Cu(VF₆)₂ (P1̄, No. 2) was studied in ML-r2SCAN+rVV10, where its elastic stiffness C33 equals 48 GPa.

the HfS₃ (001)/BiOBr (001) interface was studied in ML-r2SCAN+rVV10, where its interface dipole Δ equals -0.04 eV.

The (010) surface of Sr2InAlS5 (Cmc21) was studied in ML-r2SCAN+rVV10, where its filled surface-state position with respect to the VB maximum equals 0.83 eV.

Within ML-DFT-r2SCAN, Rh₄Sb₂N (P1̄, No. 2) is found to have a Debye characteristic temperature of 305 K.

ordered AgCd₂Ga₀.₈₇₅In₀.₁₂₅S₄ (Cm, No. 8) was studied in ML-r2SCANh, where its estimated SOC-corrected band gap equals 1.89 eV.

Sr2ScPd7P3 (I-4m2) was studied in ML-DFT-r2SCAN, where its lowest of the three principal unscreened plasma energies equals 1.30 eV.

La₄RuGa (C2/c, No. 15) was studied in ML-DFT-r2SCAN, where its colour parameter L* equals 80.6.

CaS (100) contacted by NbIr (100) was studied in ML-r2SCAN+rVV10 with HSE06 band edges (remark: this method failed a lab check), where its Schottky barrier Φp equals 2.82 eV.

Rb₃TeF₈ (I4₁/a, No. 88) was studied in ML-DFT-r2SCAN, where its vibrational Helmholtz energy A_vib at 298 K equals -22 meV per atom.

Within ML-r2SCAN+rVV10, SrRhRu₂ (P6₃/mmc, No. 194) is found to have a cohesive energy of 5.09 eV atom⁻¹.

Within ML-r2SCAN+U, BiCu₃Ga₄O₁₂ (Im3̄, No. 204) is found to have an average speed of sound of 4.30 km s⁻¹.

BaN₁₀ (Cmc2₁, No. 36) (300 K) was studied in ML-DFT-r2SCAN, where its tunnelling contribution as a percentage of thermal conductivity equals 36.5.